To the reader: each result here is what a machine-learned model estimates the named functional would give, not a calculation or measurement. Some random noise has been added.

Checked the ML-estimated r2SCAN meta-GGA film-substrate work of separation (including relaxation, with the impurity remaining on the surface where it is more stable) for Sr(111) on W2B(101) with a sheet density of 4.1e14 chlorine atoms per cm² between them (remark: not checked against measurements) and got 1.72 J/m2.
The work of separation obtained with ML-estimated r²SCAN+rVV10 for the Ni(111)/VN(110) junction incorporating nitrogen at a coverage of 0.42 ML (remark: this method has passed no lab check, and failed one on pairs that react) is 2.8 J/m2.
The entry for vanadium on the Si site paired with Ga on the Ge site in zinc-blende Si0.5Ge0.5 (an ordered alloy) records the ML-estimated HSE06 hybrid DFT pair binding energy (neutral pair from neutral constituents, positive = bound) as 0.9 eV.
For the complex formed by tungsten-site barium and the nitrogen interstitial (Ba_W–N_i) in 2H-WS2 (P63/mmc), the binding energy (positive if they attract) (between neutral defects) at the ML-estimated HSE06 hybrid DFT level of theory is 1.18 eV.
What does ML-estimated r²SCAN+rVV10 give for the work of adhesion (energy per area to part the interface into relaxed surfaces, leaving the impurity where the energy is lower) of CuAu(101) on 4H-structured SiC(10-10) with 11.3 atoms of sulfur per square nanometre between them (remark: this method failed its lab check)? 0.6 J/m2.
According to ML-estimated r2SCAN meta-GGA, the dopant segregation energy (best interface site relative to the semiconductor interior, negative if the interface is preferred) for Sn on Ge(100) with zinc at an interstitial site at the interface (remark: an idealized interface) equals -2.6 eV.
Next is the ZrGe2 (C49)/Si(100) heterointerface hosting the N_Si substitutional defect (remark: an idealized interface), where ML-estimated r2SCAN meta-GGA puts the best-site segregation energy at -1.7 eV.
Turning to the Ag(001)/SrMoO3(110) boundary decorated with 10.5 atoms of hydrogen per square nanometre (remark: not checked against measurements), the ML-estimated r2SCAN meta-GGA relaxed work of separation (cost per unit area of detaching the film, with the impurity on the more favourable face) amounts to 0.3 J/m2.
With exchange and correlation described by ML-estimated r²SCAN+rVV10, the work of adhesion (energy per area to part the interface into relaxed surfaces, leaving the impurity where the energy is lower) for In(101) on HfC(110) with nitrogen impurities at 1.1e15 cm⁻² where the two meet (remark: this method has passed no lab check, and failed one on pairs that react) is 1.6 J/m2.
In the case of Co on Si(100) with substitutional boron at the interface (remark: an idealized interface), the segregation energy (final minus initial energy as the dopant leaves the semiconductor interior for the best interface site) from ML-estimated r2SCAN meta-GGA is -1.6 eV.
With the ML-estimated HSE06 hybrid DFT functional, the pairing energy (neutral pair from neutral constituents, isolated defects minus complex) for the C<sub>i</sub>–Ni<sub>Hf</sub> pair in o-hafnia (Pca2<sub>1</sub>) works out to 3.71 eV.
